Properties predicted by machine learning for materials that may not exist:

Compound & Space group & Theory & Estimated band gap [eV] \\
\hline
Ba$_{5}$Mn$_{5}$O$_{13}$ & P4/m, tetragonal & ML-HSE06 & 2.14 \\